Estimates for ideal, clean interfaces

estimated r2SCAN+rVV10 run on Pbam Y4C5(110) on Pnma PdGe(111) finished: work of separation (WoS) = 2.15 J m⁻²
estimated r2SCAN+rVV10 run on ZrTe(11-20) [P-6m2]/Ru7B3(0001) [P63mc] stack finished: work of separation (WoS) = 3.67 J m⁻²
estimated r2SCAN+rVV10 run on CoSi2(110) [Fm-3m]/Y6WO12(10-11) [R-3] stack (remark: this method failed a lab check: work of separation) finished: work of separation (WoS) = 1.69 J m⁻²
estimated r2SCAN+rVV10 run on RbTbS2(10-14) [R-3m]/ZrO2(101) [P42/nmc] stack finished: work of separation (WoS) = 0.67 J m⁻²
estimated r2SCAN+rVV10 run on Cu3Sn(100) [Pmmn]/Hf(10-11) [P63/mmc] stack finished: work of separation (WoS) = 3.41 J m⁻²
estimated r2SCAN+rVV10 run on Ti(10-10) [P63/mmc]/CaMg2Sb2(10-11) [P-3m1] stack (remark: this method failed a lab check: work of separation) finished: work of separation (WoS) = 1.72 J m⁻²
estimated r2SCAN+rVV10 run on Pd13Te3(100) [Fd-3m]/BaHBr(001) [P4/nmm] stack (remark: this method failed a lab check: work of separation) finished: work of separation (WoS) = 0.7 J m⁻²
estimated r2SCAN+rVV10 run on Pd2Si(10-10) [P-62m]/Tb(0001) [P63/mmc] stack finished: work of separation (WoS) = 3.76 J m⁻²
estimated r2SCAN+rVV10 run on P63/mcm Ti5Si3(10-10) on Pnnm CuSe2(010) finished: work of separation (WoS) = 3.39 J m⁻²
estimated r2SCAN+rVV10 run on Pt(111) [Fm-3m]/Sr3P2O8(0001) [R-3m] stack (remark: this method failed a lab check: work of separation) finished: work of separation (WoS) = 0.7 J m⁻²
estimated r2SCAN+rVV10 run on Hf2Si(001) [I4/mcm]/Ge(100) [Fd-3m] stack (remark: this method failed a lab check: work of separation) finished: work of separation (WoS) = 3.13 J m⁻²
estimated r2SCAN+rVV10 run on LaYO3(110) [Pnma]/B6As(0001) [R-3m] stack finished: work of separation (WoS) = 2.79 J m⁻²